{"formula": "glassy W0.65Co0.28B0.07", "xc": "ML-DFT-r2SCAN", "remark": "a learned potential made the glass; the modulus is about 15% above a fully relaxed glass's", "E-modulus [GPa]": 218}
{"formula": "yttrium zirconium oxynitride glass (Zr/(Y+Zr) = 0.38, N/(N+O) = 0.05)", "xc": "ML-r2SCAN+rVV10", "remark": "a learned potential made the glass", "E-modulus [GPa]": 121}
{"formula": "Sn0.65Sr0.15Si0.13Zn0.07O1.78 glass", "xc": "ML-r2SCAN+rVV10", "remark": "a learned potential made the glass", "E-modulus [GPa]": 99}
{"formula": "Si0.56Na0.44O1.34 glass", "xc": "ML-r2SCAN+rVV10", "remark": "a learned potential made the glass", "E-modulus [GPa]": 50}
{"formula": "N0.62Zr0.24Ir0.14 glass", "xc": "ML-DFT-r2SCAN", "remark": "a learned potential made the glass; the modulus is about 15% above a fully relaxed glass's", "E-modulus [GPa]": 136}
{"formula": "Se0.66S0.21Ti0.13 glass", "xc": "ML-r2SCAN+rVV10", "remark": "a learned potential made the glass", "E-modulus [GPa]": 16}
{"formula": "Al0.61Y0.29Zr0.1O1.55 glass", "xc": "ML-r2SCAN+rVV10", "remark": "a learned potential made the glass", "E-modulus [GPa]": 131}
{"formula": "C-Si glass (48 at.% Si, balance C, 1.514 g/cc)", "xc": "ML-r2SCAN+rVV10", "remark": "a learned potential made the glass", "E-modulus [GPa]": 81}